About these data: all values are estimated by a machine-learned model of the named method and are neither calculated nor measured. Some random noise has been added.

Entry for silicon-site niobium adjacent to nitrogen-site tellurium (Nb(Si)–Te(N)) in β-Si3N4: surrogate DFT-HSE06 pair binding energy for neutral pair from neutral constituents (isolated defects minus complex) = 1.0 eV.
For a vacancy on the Ga sublattice neighboring a N interstitial (V_Ga–N_i) in GaN, the surrogate DFT-HSE06 binding energy of the complex for neutral pair from neutral constituents (positive = bound) is 3.9 eV.
The short answer is that the surrogate r²SCAN+rVV10 relaxed film-substrate work of separation for a film of La(111) on HfC(001) with 12.8 atoms/nm² of C at the interface (remark: this method has passed no lab check, and failed one on pairs that react) is about 1.2 J/m².
For the binding energy (positive if they attract) (between neutral defects) for interstitial Cl next to interstitial Co in zinc-blende GaSb (F-43m), the surrogate DFT-HSE06 value is 0.62 eV.
Based on surrogate DFT-r2SCAN, the relaxed adhesion energy (work per area to split the interface, minimized over which surface keeps the impurity) for W(110) deposited over C at a dose of 6.1e14 cm^-2 on NbN(110) (remark: not checked against measurements) is estimated at 3.5 J/m².
In this work, the binding energy (positive if they attract) (between neutral defects) for a missing O atom neighboring interstitial Nb in monoclinic zirconium(IV) oxide (P2₁/c, No. 14) at the surrogate DFT-HSE06 level is 1.03 eV.
For the Au(111)-on-Pd-terminated PdCoO2(0001) interface carrying S at a coverage of 0.43 ML (remark: not checked against measurements), surrogate DFT-r2SCAN gives the relaxed work of adhesion as 0.3 J/m².
In this work, the E$_b$ (positive = bound) for neutral defects for a vacancy of Ca next to interstitial Zn in CaF2 (Fm-3m) at the surrogate DFT-HSE06 level is 9.8 eV.
System: Sc on Ge's site next to Sc on Si's site in zinc-blende SiGe (F-43m, an ordered alloy); functional: surrogate DFT-HSE06; pair binding energy (neutral pair from neutral constituents, isolated defects minus complex): 2.2 eV.
Evaluating the work of separation (relaxed, with the impurity staying on whichever surface gives the lower energy) for an interface holding an amount of O equivalent to 2/3 ML between Ti(0001) and WC-terminated W2C(110) (remark: not checked against measurements) with surrogate DFT-r2SCAN gives 3.2 J/m².
Our surrogate DFT-r2SCAN estimate of the bulk-to-interface segregation energy for substitutional N at the interface that Si(111) forms with NiGe (remark: an idealized interface) is -2.0 eV.
Note on the Al(111)-on-B-terminated VB2(0001) interface carrying 1.1e15 S atoms per square centimetre (remark: this method has passed no lab check, and failed one on pairs that react): interfacial work of separation with surrogate r²SCAN+rVV10 is 0.3 J/m².
The table lists the surrogate r²SCAN+rVV10 relaxed work of separation (cost per unit area of detaching the film, with the impurity on the more favourable face) for Os(0001) bonded to rutile-type GeO2(110) with H at 4.2 atoms per nm² in between (remark: this method failed a lab check: a work of adhesion's change between two substrates) as 0.5 J/m².
Evaluating the binding energy (positive if they attract) (between neutral defects) for the complex formed by substitutional Mg and the N interstitial (Mg_{Ge}–N_{i}) in α-germanium with surrogate DFT-HSE06 gives 1.7 eV.
The surrogate DFT-r2SCAN result for the impurity-modified work of separation of Mo(110) deposited over 7.5 atoms/nm² of S on C-terminated W2C(110) (remark: not checked against measurements) is 0.7 J/m².
The relaxed separation work that surrogate DFT-r2SCAN assigns to an interface holding an amount of F equivalent to 1/4 ML between Au(111) and YOF(0001) (remark: not checked against measurements) is 0.4 J/m².
